Predictions of a model fitted to DFT for real and hypothetical materials:

| formula | space group | theory | theoretical density [g cm⁻³] |
|---|---|---|---|
| triclinic Li8Mn3CrP6O24 | #1 | ML-r2SCAN+U | 3.1 |